## Ca₄MgY (space group P4/mmm, tetragonal)
ML-r2SCAN meta-GGA results
lowest unscreened intraband plasma energy over electric-field directions: 2.32 eV

## Ba₂CuO₂(BO₃) (space group P2/m, monoclinic)
ML-r2SCAN and HSE06 results
intensity of the strongest IR band: 1769 km/mol

## CuSbS₂ (space group Pnma, orthorhombic), at a temperature of 300 K
ML-r2SCAN+rVV10 results
ω at 50% κph accumulation: 34.6 cm-1

## Ra₂InPuO₆ (space group P1̄, triclinic)
ML-r2SCAN meta-GGA results
estimated Eg (direct): 1.31 eV

## KRbO (space group I4/mmm, tetragonal)
ML-HSE06 hybrid DFT results
ρ_calc: 3.09 g/cm^3

## VNi15Al4 (space group P4/mmm)
ML-r2SCAN meta-GGA results
Im ε_inter at ħω = 0.75 eV: 58

## CoMoMnO₆ (space group P2₁2₁2, orthorhombic)
ML-r2SCAN+U+rVV10 results
magnetisation μ0M: 0.007 T

## Ag₂HgSiSe₄ (space group I4̄, tetragonal)
ML-r2SCAN meta-GGA results
electron Fröhlich parameter αe: 0.40